Surrogate-model predictions

crystal & method & remark & W$_{sep}$ [J/m2] \\
\hline
Si-terminated Mo$_{5}$Si$_{3}$(110) covered by Nb(110) & estimated r2SCAN+rVV10 & this method has passed no lab check, and failed one on pairs that react & 4.24 \\
P63/mmc Re(10-11) on Pbcn BiVO4(010) & estimated r2SCAN+rVV10 & this method failed a lab check: work of separation & 1.64 \\
hexagonal Ti$_{2}$GaC(10$\bar{1}$0)/orthorhombic PtSi(101) stack & estimated r2SCAN+rVV10 & - & 2.12 \\
cubic CdF$_{2}$(110)/orthorhombic GeSe(001) stack & estimated r2SCAN+rVV10 & - & 0.41 \\
trigonal SiTe$_{2}$(0001)/cubic BAs(110) stack & estimated r2SCAN+rVV10 & this method failed a lab check: work of separation & 0.49 \\
rhombohedral KLaO$_{2}$(0001)/rhombohedral MgPSe$_{3}$(0001) stack & estimated r2SCAN+rVV10 & - & 0.25 \\
body-centered cubic W(110)/hexagonal TiB$_{2}$(0001) stack & estimated r2SCAN+rVV10 & - & 6.48 \\
orthorhombic ScSi(001)/orthorhombic CaH$_{2}$(100) stack & estimated r2SCAN+rVV10 & this method failed a lab check: work of separation & 1.2 \\
tetragonal Mo$_{2}$N(101)/monoclinic HfTe$_{3}$(001) stack & estimated r2SCAN+rVV10 & - & 2.13 \\
Fm-3m HoS(100) on C2/m As2Te3(001) & estimated r2SCAN+rVV10 & this method failed a lab check: work of separation & 0.94 \\
hexagonal Be(10$\bar{1}$1)/body-centered cubic Ta(100) stack & estimated r2SCAN+rVV10 & - & 3.95 \\
hexagonal LaCu$_{2}$(0001)/orthorhombic VB(010) stack & estimated r2SCAN+rVV10 & - & 3.95 \\
P63/mmc Mg(10-10) on P63/mmc Ti2GaN(10-11) & estimated r2SCAN+rVV10 & - & 1.84 \\
Pm-3m ScPd3(111) on R-3c Zr3O(0001) & estimated r2SCAN+rVV10 & - & 3.93 \\
MgCu2-type HfMo$_{2}$(111)/cubic KCl(100) stack & estimated r2SCAN+rVV10 & this method failed a lab check: work of separation & 0.72 \\
cubic PtSn$_{2}$(110)/hexagonal LaCu$_{2}$(10$\bar{1}$0) stack & estimated r2SCAN+rVV10 & - & 2.14 \\
tetragonal Sn(100)/cubic ZrIr$_{3}$(100) stack & estimated r2SCAN+rVV10 & - & 3.92 \\
P-31c Ti6O(0001) on I4/mmm In(110) & estimated r2SCAN+rVV10 & - & 2.73 \\
cubic perovskite KTaO$_{3}$(110)/orthorhombic ScAlN$_{2}$(010) [wurtzite (10-10)] stack & estimated r2SCAN+rVV10 & - & 1.52 \\
tetragonal SrTiN$_{2}$(001)/orthorhombic antiperovskite Ba$_{3}$GeO(010) stack & estimated r2SCAN+rVV10 & - & 0.65 \\
Fm-3m NdSe(100) on Fm-3m ScN(100) & estimated r2SCAN+rVV10 & this method failed a lab check: work of separation & 0.85 \\
tetragonal WB(001)/cubic CoSi$_{2}$(110) stack & estimated r2SCAN+rVV10 & - & 3.99 \\
rhombohedral Ti$_{8}$C$_{5}$(01$\bar{1}$5)/orthorhombic CaCl$_{2}$(010) stack & estimated r2SCAN+rVV10 & this method failed a lab check: work of separation & 0.98 \\
tetragonal Ta$_{2}$B(101)/cubic TiN(100) stack & estimated r2SCAN+rVV10 & - & 3.53 \\